Output of a DFT surrogate:

ML-r²SCAN gives a dilute Sn solute in W (space group Im-3m) a heat of solution ΔH_sol from the pure element of 1.84 eV.
ML-r²SCAN predicts that a dilute Co solute in Pt (space group Fm-3m) has a heat of solution ΔH_sol from the pure element of -0.65 eV.
ML-r²SCAN predicts that Rh as a dilute alloying solute in hafnium metal (space group P63/mmc) has a heat of solution ΔH_sol from the pure element of -0.20 eV.
ML-r²SCAN gives S as a dilute alloying solute in iridium (space group Fm-3m) a heat of solution ΔH_sol from the pure element of 2.83 eV.
ML-r²SCAN predicts that Ru as a dilute alloying solute in elemental selenium (space group Im-3m) has a heat of solution ΔH_sol from the pure element of -0.57 eV.
ML-r²SCAN gives Sb as a dilute alloying solute in germanium (space group P63/mmc) a heat of solution ΔH_sol from the pure element of 0.73 eV.
ML-r²SCAN gives Ti as a dilute alloying solute in niobium metal a heat of solution ΔH_sol from the pure element of 0.20 eV.
ML-r²SCAN predicts that Si as a dilute alloying solute in zirconium (space group P63/mmc) has a heat of solution ΔH_sol from the pure element of -0.98 eV.
ML-r²SCAN gives S as a dilute alloying solute in palladium a heat of solution ΔH_sol from the pure element of 0.29 eV.
ML-r2SCAN+rVV10 predicts that Ga as a dilute alloying solute in carbon (space group P63/mmc) has a heat of solution ΔH_sol from the pure element of 6.91 eV.
ML-r²SCAN gives S as a dilute alloying solute in lanthanum metal (space group P63/mmc) a heat of solution ΔH_sol from the pure element of -2.73 eV.
ML-r2SCAN+rVV10 gives Ni as a dilute alloying solute in elemental gallium (space group R-3m) a heat of solution ΔH_sol from the pure element of 0.04 eV.
ML-r²SCAN predicts that Ti as a dilute alloying solute in tantalum metal (space group Im-3m) has a heat of solution ΔH_sol from the pure element of 0.30 eV.